Learned estimates of DFT results for materials that may not exist (not first-principles results)

At the ML-r2SCAN level, the (100) surface of yttrium scandium nickel phosphide (YSc2Ni12P6) in P42/mnm shows a WF of 4.1 eV. At the ML-r2SCAN level, the (102) surface of LiGdSSnN4 in I-4 shows a γ_surf of 1.1 J/m². At the ML-r²SCAN+rVV10, averaged at 300 K level, yttrium thallium oxide (Y3TlO6) in Cmc21 shows a direction-averaged hole mass of 2.7 m₀. According to ML-r²SCAN with HSE06 band edges, the point defect N_O in CaP2O6 in Cc (Δμ at the growth limit of lowest defect ΔH_f) (remark: further charges may be stable) has a formation energy (E_F = E_g/2) of 1.1 eV. At the ML-r²SCAN+U and HSE06 level, Y2MnFe3Ag3F18 in P-1 shows an ε_∞ of 2.5. According to ML-HSE06, Mg on Al's site in CuAl3Te2Se2 in P-4m2 (remark: further charges may be stable) has a trap level E_t − E_v (0/-1) of 0.1 eV. According to ML-r2SCAN, CdPo in Pnnm has a CBM effective mass of 0.06 m₀. At the ML-r²SCAN+rVV10 level, sodium lutetium silver oxide (NaLu2AgO4) in P-3m1 shows a CBM effective mass of 0.7 m₀. According to ML-r²SCAN+rVV10, a BaTiO3(11-20) (R3m)/Mg3P2(110) (Ia-3) junction (remark: this method failed a lab check) has a W_sep of 1.5 J/m². At the ML-r2SCAN level, a (10-10)-oriented intermetallic LaAu2Ga3 surface in P6/mmm shows a γ_surf of 0.8 J/m². According to ML-r2SCAN, WTl on amorphous HfSiO4 (remark: a learned potential made the glass) has a work of separation with slabs frozen at the interface geometry of 0.3 J/m². At the ML-r2SCAN level, Mg3Cu3SiSn in P2/m shows a bulk resistivity at room temperature of 12 μΩ-cm. At the ML-r2SCAN level, BaSrSc8Fe6Sb2 in P4mm shows a predicted bandgap energy of 0.0 eV. At the ML-r²SCAN+rVV10 level, amorphous 81SiO2–19TiO2 (mol%) (remark: a learned potential made the glass) shows a tensile modulus of 62 GPa. According to ML-HSE06, SrTeO3 in Pnma has an ε_∞ of 3.4. At the ML-r2SCAN level, Ca3Y2Sc4Si6S24 in C2 shows a formation energy of -1.6 eV/atom.